Estimated by a model fitted to DFT

Task: estimate the ML-estimated HSE result for a complex of substitutional As on the Hf site and substitutional F on the O site (As_Hf–F_O) in monoclinic HfO2.
Answer: pair binding energy (neutral defects, energy released on pairing) 3.04 eV